Rough figures, taken from calculations and perturbed at random.

System: a vertical WSTe/WS2 heterostructure of monolayers; functional: approximate r2SCAN+rVV10 with HSE06 band edges; electron barrier from WS2 into WSTe: 0.4 eV.
Here the electron barrier from β-Al0.75In0.5Ga0.75O3 into β-In0.25Ga1.75O3 for the β-Al0.75In0.5Ga0.75O3–β-(InxGa1−x)2O3 (x = 0.125) heterointerface, (−201) orientation, at the in-plane lattice constant of β-Al0.75In0.5Ga0.75O3 is given by approximate dielectric-dependent hybrid + spin-orbit coupling as about -0.30 eV.
If approximate DFT-HSE06 is used for vanadium hopping between interstitial positions in elemental silicon (Fd-3m, cubic, diamond-cubic, q = 0, unpaired electrons: 1) (remark: If the spin changes on the way, to 5 unpaired electrons, the barrier in r2SCAN could be as low as 1.18 eV; In HSE06 the form with 5 unpaired electrons is 0.09 eV lower, and its own barrier is 1.00 eV; If the spin changes on the way, to 3 unpaired electrons, the barrier in r2SCAN could be as low as 1.38 eV; If the spin changes on the way, to 3 unpaired electrons, the barrier in HSE06 could be as low as 1.12 eV), the resulting ΔEm for 3D migration is about 1.35 eV.
Note on a chlorine–molybdenum defect pair (Cl_S–Mo_W) in 2H-tungsten(IV) sulfide (P63/mmc, hexagonal): complex binding energy for Fermi energy at mid-gap (energy cost of separating the pair) with approximate DFT-HSE06 is 0.30 eV.
